crystal; theory; remark; unrelaxed work of separation [J/m²]
Rh3Zn/a-HfO2 stack; ML-r2SCAN meta-GGA; a learned potential made the glass; 1.60
largely disordered AuPd/a-Al2O3 stack; ML-r2SCAN meta-GGA; a learned potential made the glass; 0.81
Ta3Si/a-ZrO2 stack; ML-r2SCAN meta-GGA; a learned potential made the glass; 2.90
Mo3Mg on amorphous ZrO2; ML-r2SCAN meta-GGA; a learned potential made the glass; 2.38
crystalline NbWC2/a-Al2O3 stack, with 2 interfacial O atoms per nm²; ML-r2SCAN meta-GGA; a learned potential made the glass; 2.35
crystalline ZrSiC2/a-HfO2 stack; ML-r2SCAN meta-GGA; a learned potential made the glass; 2.40
crystalline Mo3TiN4 on amorphous Al2O3; ML-r2SCAN meta-GGA; a learned potential made the glass; 1.44
Bi3Pt on amorphous Al2O3; ML-r2SCAN meta-GGA; a learned potential made the glass; 0.17